triclinic C₁₈H₁₆MnN₅O₄ in #2 by ML-r2SCAN+rVV10 shifted to the HSE06 gap => long-wavelength limit of the optical refractive index n∞ 1.82
tetragonal CsRb₂LaSb₂O₆ in #123 by ML-r2SCAN shifted to the HSE06 gap => long-wavelength limit of the optical refractive index n∞ 1.91